(1 1 0)-oriented Nb4ON2 surface (space group #139) by an ML model of the study of adsorption in HSE06 (starting from r²SCAN's structures) → adsorption energy E_ads of N at the HSE06 level -1.92 eV
BaGe4N5 (space group I4/m), neutral N vacancy, N-rich by ML-DFT (r2SCAN) → energy of formation 0.88 eV
AgCoPdO4 (space group #74), oxygen vacancy (V_O) diffusion, ion charge: -2, path: the easiest by ML-HSE06 on a learned potential's paths → barrier height for migration 1.20 eV
Bi7ScGe6O24 (space group #146) by ML-DFT (r2SCAN) → average electron effective mass 1.38 m₀
Li5CuF8 (space group R-3m) by ML-DFT (r2SCAN) → shear modulus of elasticity 35.1 GPa
YMgNi (space group #14) by ML-DFT (r2SCAN) → free-carrier plasma frequency 2.95 eV
F-43m ZnS(110)/Pnnm RuSb2(010) heterojunction by ML-r²SCAN+rVV10 with HSE06 band edges → VBO (ZnS − RuSb2) -1.16 eV
Cmcm CrB(010) on P4_32_12 ZnP2(001) by ML-r²SCAN+rVV10 with HSE06 band edges (remark: this method failed a lab check) → n-type Schottky barrier 0.91 eV
Hf3Si2/In2AsP(001) stack by ML-DFT (r2SCAN) → energy per unit interface area 0.16 J/m^2
Nb3Ga/CdS(000-1) stack by ML-r²SCAN with HSE06 band edges (remark: this method failed a lab check) → n-type Schottky barrier 0.48 eV
Lu2N3O3 (space group P-1), neutral O vacancy, O-rich by ML-DFT (r2SCAN) → energy of formation 4.59 eV
monolayer SnS on Ga(010) by ML-r²SCAN+rVV10 with HSE06 band edges (remark: this method failed a lab check) → n-type Schottky barrier 0.89 eV
BaRh3GeB (space group #63) by ML-DFT (r2SCAN) → enthalpy of formation -0.58 eV/atom
Zr2Zn2Fe3Ge3 (space group #11) by ML-DFT (r2SCAN) → shear modulus of elasticity 59 GPa
(0 1 -1)-oriented Sr2Mg4MnAl2PoH16 surface (space group #2), from the bulk band edges by ML-DFT (r2SCAN) → ionization potential (IP) 4.07 eV
K4Na3AgCl8 (space group R-3m) by ML-r²SCAN+rVV10 → K0 25.3 GPa